Task: estimate the ML-r²SCAN result for Ru<sub>4</sub>Mg<sub>17</sub>Hf<sub>2</sub> (No. 121).
Answer: resistivity times mean free path along best axis 26.7 ×10⁻¹⁶ Ω m²

Task: estimate the ML-r²SCAN result for Al1 Co2 In10 K1 Po2 Y1 (I4̄m2).
Answer: resistivity times mean free path along best axis 32.5 ×10⁻¹⁶ Ω m²

Q: What does ML-r²SCAN give for Sc<sub>2</sub>La<sub>13</sub> (No. 2)?
A: The resistivity times mean free path along best axis is 22.5 ×10⁻¹⁶ Ω m².

Q: What does ML-r²SCAN give for SnHfScC (No. 164)?
A: The resistivity times mean free path along best axis is 14.6 ×10⁻¹⁶ Ω m².

Q: What does ML-r²SCAN give for MgPd6Zr (P4/mmm)?
A: The resistivity times mean free path along best axis is 11.9 ×10⁻¹⁶ Ω m².

Q: What does ML-r²SCAN give for MoGa<sub>2</sub>Rh<sub>2</sub> (No. 12)?
A: The resistivity times mean free path along best axis is 11.5 ×10⁻¹⁶ Ω m².

Q: What does ML-r²SCAN give for Al<sub>2</sub>ZnLa<sub>8</sub> (No. 12)?
A: The resistivity times mean free path along best axis is 22.6 ×10⁻¹⁶ Ω m².

Task: estimate the ML-r2SCAN+rVV10 result for Po<sub>2</sub>BiSbPd<sub>4</sub> (No. 107).
Answer: resistivity times mean free path along best axis 10.7 ×10⁻¹⁶ Ω m²

Q: What does ML-r²SCAN give for Zn<sub>2</sub>Mg<sub>3</sub> (No. 65)?
A: The resistivity times mean free path along best axis is 9.8 ×10⁻¹⁶ Ω m².

Q: What does ML-r²SCAN give for MnCoTe (P-62m)?
A: The resistivity times mean free path along best axis is 20.4 ×10⁻¹⁶ Ω m².

Task: estimate the ML-r²SCAN result for Ni<sub>6</sub>In<sub>5</sub>Ti<sub>10</sub>P<sub>4</sub> (No. 1).
Answer: resistivity times mean free path along best axis 27.2 ×10⁻¹⁶ Ω m²

Q: What does ML-r2SCAN+rVV10 give for V4Pd3Se12 (C2/m)?
A: The resistivity times mean free path along best axis is 30.6 ×10⁻¹⁶ Ω m².

Task: estimate the ML-r²SCAN result for Y<sub>11</sub>Gd<sub>4</sub>S<sub>22</sub> (No. 15).
Answer: resistivity times mean free path along best axis 82 ×10⁻¹⁶ Ω m²

Q: What does ML-r2SCAN+rVV10 give for BiZnAs<sub>2</sub>P<sub>2</sub> (No. 5)?
A: The resistivity times mean free path along best axis is 23.0 ×10⁻¹⁶ Ω m².

Task: estimate the ML-r²SCAN result for Sr<sub>6</sub>Sc<sub>4</sub>Cd<sub>16</sub>BW<sub>8</sub> (No. 63).
Answer: resistivity times mean free path along best axis 20.8 ×10⁻¹⁶ Ω m²

Task: estimate the ML-r²SCAN result for Au<sub>2</sub>PdGa<sub>2</sub>In<sub>4</sub>Mg (No. 127).
Answer: resistivity times mean free path along best axis 11.3 ×10⁻¹⁶ Ω m²